MgSe in P6_3mc, interstitial selenium diffusion, path: the easiest; ML-r²SCAN+rVV10 on a learned potential's paths; migration barrier 0.43 eV
Ba7CaTi8O24 in I4mm, Ba migration by the vacancy mechanism, charge: 2, path: the easiest; ML-HSE06 on a learned potential's paths; migration barrier 4.33 eV
Y4Ga in I4/m, V_Y migration, path: the easiest; ML-r²SCAN on a learned potential's paths; migration barrier 0.47 eV
Pb4ZrGe3O12 in I4mm, V_Pb migration, ion charge: 2, path: the easiest; ML-HSE06 on a learned potential's paths; migration barrier 2.89 eV
Ba2SrNb6O18 in Pnn2, O migration by the vacancy mechanism, charge: -2, path: the easiest; ML-r²SCAN on a learned potential's paths; migration barrier 0.72 eV
Ti2Pd in I4/mmm, V_Ti migration, path: the easiest; ML-r²SCAN on a learned potential's paths; migration barrier 0.60 eV
In2Ge2O7 in P6/m, V_In migration, ion charge: 3, path: the easiest; ML-HSE06 on a learned potential's paths; migration barrier 1.90 eV
SrTiO3 in Pm-3m, interstitial strontium diffusion, ion charge: 2, path: the easiest; ML-r²SCAN on a learned potential's paths; migration barrier 1.20 eV